Rough figures, taken from calculations and perturbed at random

compound; space group; case; theory; remark; result
HfZrO4; Pc, monoclinic; W_Hf–Sr_Hf center, ordered alloy phase; approximate HSE06; "some electrons of Sr_Hf–W_Hf(-6) may be the host's own; Sr_Hf–W_Hf(-6) may not be converged; some electrons of W_Hf(-4) may be the host's own"; association energy for (Sr_Hf–W_Hf) (q = -6) from Sr_Hf (q = -2) + W_Hf (q = -4) (> 0 is attractive) -0.78 eV
bixbyite In2O3; -; W_In–C_O center; approximate HSE06; "the host may rearrange around C_O–W_In(+8); C_O–W_In(+8) may not be converged; C_O(+5) may not be converged; a level of C_O–W_In may be missing"; association energy for (C_O–W_In) (q = +8) from C_O (q = +5) + W_In (q = +3) (> 0 is attractive) -4.81 eV